Estimates for ideal, clean interfaces

Calculations on A15 Nb3Au(110)/cubic Laves phase HfMo2(110) with ML-r2SCAN+rVV10 yield an ideal work of separation (W_sep) of 5.7 J m⁻².